Estimates for ideal, clean interfaces

Calculations on monoclinic Ga2O3(100)/tetragonal ZnAl2Te4(100) with ML-predicted r2SCAN+rVV10 yield an ideal work of separation of 0.2 J m⁻². Calculations on rhombohedral Ba3V2O8(0001)/tetragonal AgLaOS(001) with ML-predicted r2SCAN+rVV10 yield an ideal work of separation of 0.85 J m⁻². With ML-predicted r2SCAN+rVV10, we obtain for cubic Pd(110)/rhombohedral RbLaO2(10-14) (remark: this method failed a lab check: work of separation) an ideal work of separation of 1.44 J m⁻². With ML-predicted r2SCAN+rVV10, we obtain for hexagonal Hf2S(10-12)/cubic Na(110) an ideal work of separation of 1.15 J m⁻².